Estimated by a model fitted to DFT

When the rutile-type RuO₂(100)/trigonal TiSe₂(0001) interface is calculated with surrogate r2SCAN+rVV10, the work per unit area to separate the interface into two free surfaces is 0.35 J m-2.
When Fm-3m DyH2(111) on Fm-3m HfO2(111) is calculated with surrogate r2SCAN+rVV10 (remark: this method failed a lab check: work of separation), the work per unit area to separate the interface into two free surfaces is 2.09 J m-2.
We ran surrogate r2SCAN+rVV10 on Ni(111) on NaTaO3(001) (orthorhombic perovskite structure) (remark: this method failed a lab check: a work of adhesion's change between two substrates) and found that its reversible work per unit area to separate the interface into two free surfaces is 1.24 J m-2.
We ran surrogate r2SCAN+rVV10 on the full-Heusler Co₂MnAl(100)/orthorhombic CrB(010) interface and found that its work per unit area to separate the interface into two free surfaces is 6.29 J m-2.
We ran surrogate r2SCAN+rVV10 on P42/mnm IrO2(110) on Pnma TiB(210) and found that its work per unit area to separate the interface into two free surfaces is 4.72 J m-2.
We ran surrogate r2SCAN+rVV10 on the tetragonal SrAu₂O₄(110)/cubic PbSe(111) interface and found that its work per unit area to separate the interface into two free surfaces is 1.39 J m-2.
When Pnma CaZrO3(001) on Pm-3m KZnF3(110) is calculated with surrogate r2SCAN+rVV10, the work per unit area to separate the interface into two free surfaces is 2.15 J m-2.
We ran surrogate r2SCAN+rVV10 on Pbca PdSe2(001) on Amm2 KNbO3(010) and found that its work per unit area to separate the interface into two free surfaces is 0.36 J m-2.
We ran surrogate r2SCAN+rVV10 on the NaCl-type ThP(100)/tetragonal WSi₂(001) interface and found that its work per unit area to separate the interface into two free surfaces is 1.98 J m-2.
When P21/m Nb2Se3(10-1) on Pm-3m SrTl(110) is calculated with surrogate r2SCAN+rVV10, the work per unit area to separate the interface into two free surfaces is 1.13 J m-2.
We ran surrogate r2SCAN+rVV10 on the antifluorite Rh₂P(100)/pyrite-type PdAs₂(100) interface and found that its work per unit area to separate the interface into two free surfaces is 3.42 J m-2.
We ran surrogate r2SCAN+rVV10 on the body-centered cubic V(100)/face-centered cubic Al(111) interface and found that its work per unit area to separate the interface into two free surfaces is 3.55 J m-2.